Neural-network predictions for real and hypothetical materials.

formula & symmetry & case & functional & remark & result \\
\hline
ordered AlAs$_{0.75}$P$_{0.25}$ & P-43m, #215 & - & ML-r²SCAN+rVV10 & - & mean linear thermal expansion at 300 K 4 ppm/K \\
amorphous B$_{26}$C$_{40}$N$_{34}$ (at.%, ρ = 3.254 g/cm³) & - & - & ML-r²SCAN+rVV10 & a learned potential made the glass & formation energy -0.1 eV/atom \\
MgC$_{4}$N$_{6}$ & Pnma, #62 & - & ML-r²SCAN+rVV10 & - & mean electron mass 1.7 m_e \\
amorphous Te35Ti34Sc31 oxide & - & - & ML-r2SCAN & a learned potential made the glass & formation energy -2.5 eV/atom \\
intermetallic CaSn$_{2}$ (10-11) surface & P6$_{2}$22, #180 & - & ML-r2SCAN & - & surface energy 0.5 J/m2 \\
amorphous In55Ge24S21 & - & - & ML-r²SCAN+rVV10 & a learned potential made the glass & Young's modulus 48 GPa \\
C$_{6}$H$_{14}$CuN$_{2}$O$_{6}$ & R3m, #160 & - & ML-HSE06 & - & estimated band gap 4.1 eV \\
Rb2Li2US4 & C2/m, monoclinic & - & ML-r²SCAN+rVV10 & - & bulk modulus 34 GPa \\
β-(In$_{0.25}$Ga$_{0.75}$)$_{2}$O$_{3}$–β-(Al$_{0.375}$Ga$_{0.625}$)$_{2}$O$_{3}$ heterointerface on a (−201) β-Al$_{1.25}$Ga$_{0.75}$O$_{3}$ substrate & - & - & an ML model of a dielectric-dependent hybrid+SOC & this method failed a lab check & hole barrier from the first layer into the second 0.5 eV \\
NaEu(C$_{2}$O$_{4}$)(SO$_{3}$)·3H$_{2}$O (01-1) surface & P-1, #2 & from the bulk band edges & ML-r²SCAN+rVV10 & - & ionization energy 6.3 eV \\
amorphous Al39Si37Y24 oxide & - & - & ML-r2SCAN & a learned potential made the glass & estimated gap with tail states 4.5 eV \\
Hf(TeO$_{3}$)$_{2}$ & P4$_{1}$2$_{1}$2, #92 & - & ML-r2SCAN & - & static permittivity 15 \\
largely disordered LuNi/amorphous ZrO$_{2}$ gate stack & - & - & ML-r2SCAN & a learned potential made the glass & unrelaxed work of separation 4.7 J/m² \\
amorphous GeO$_{2}$–TiO$_{2}$ (80 mol% GeO$_{2}$, 20 mol% TiO$_{2}$) & - & - & ML-r²SCAN+rVV10 & a learned potential made the glass & formation energy -2.0 eV/atom \\
Cu$_{2}$ZnGeSe$_{2}$S$_{2}$ & Pmn2$_{1}$, #31 & Ti$_{\mathrm{Zn}}$ center & ML-HSE06 & further charges may be stable & transition level above valence band (+1/0) 0.8 eV \\
intermetallic CrMn$_{5}$ & Cmmm, #65 & - & ML-revTPSS & - & estimated band gap 0.0 eV \\
SrMg2Cu2In2 & R-3m & - & ML-r2SCAN & - & estimated band gap 0.0 eV \\
IrO$_{2}$(110)–single-layer WSi$_{2}$N$_{4}$ interface & - & - & ML-r²SCAN+rVV10 & - & unrelaxed work of separation 0.5 J/m² \\
PtTe–single-layer PtTe$_{2}$ interface & - & - & ML-r²SCAN+rVV10 with HSE06 band edges & this method failed a lab check & electron barrier 0.8 eV \\
Ba6In5Ge3Pt2 & Imma & - & ML-r2SCAN & - & energy of formation -0.7 eV/atom \\
RaSiF$_{6}$ (11-20) surface & R-3m, #166 & from the bulk band edges & ML-r2SCAN & - & ionization energy 9.3 eV \\
CaZn$_{2}$Se$_{3}$ (calcium zinc selenide) & Cc, #9 & - & ML-r²SCAN+rVV10 & - & bulk modulus 51 GPa \\
V$_{3}$Ge on a 4H-SiC(000-1) substrate & - & - & ML-r²SCAN with HSE06 band edges & this method failed a lab check & electron barrier 1.3 eV \\
Na$_{2}$ScCr$_{5}$Bi$_{2}$S$_{13}$ & C2, #5 & Sc$_{\mathrm{Bi}}$ center & ML-r²SCAN with HSE06 band edges & further charges may be stable & transition level above valence band (0/-1) 2.0 eV \\
ordered Sn$_{0.5}$Si$_{0.5}$F$_{3}$ & R-3, #148 & - & ML-r²SCAN+U and HSE06 & - & static permittivity 18 \\
ZnMoO4 & P2/c & Ni on O's site & ML-r²SCAN with HSE06 band edges & further charges may be stable & transition level above valence band (0/-1) 3.1 eV \\
amorphous (La$_{2}$O$_{3}$)$_{0.602}$(ZrO$_{2}$)$_{0.305}$(Sc$_{2}$O$_{3}$)$_{0.093}$ & - & - & ML-r2SCAN & a learned potential made the glass & static dielectric constant 26 \\
La2ZrS5 & Pnma & (100) surface, from the bulk band edges & ML-HSE06 & - & ionization energy 5.3 eV \\
intermetallic MnAg$_{2}$Sc & Fm-3m, #225 & Mn_Sc + Sc_Mn antisite pair, charge: 0 & ML-r2SCAN & - & energy to exchange two nearby atoms 0.5 eV \\
K$_{2}$Sc$_{2}$ZnAgF$_{11}$ & P-31c, #163 & - & ML-r2SCAN & - & mean electron mass 0.7 m_e \\
HgIn4P4S & R3m & O on P's site & ML-HSE06 & further charges may be stable & transition level above valence band (+1/0) 1.1 eV \\
BiLuO$_{3}$–BaSn$_{0.25}$Ti$_{0.75}$O$_{3}$ heterointerface on a (001) SrZrO$_{3}$ substrate & - & - & an ML model of a dielectric-dependent hybrid+SOC & this method failed a lab check & electron barrier from the first layer into the second -1.1 eV \\